Estimated by a model fitted to DFT

film of P2$_{1}$3 CoSi(110) on Fm$\bar{3}$m DyH$_{2}$(110) by estimated r2SCAN+rVV10 → work of separation 2 J/m²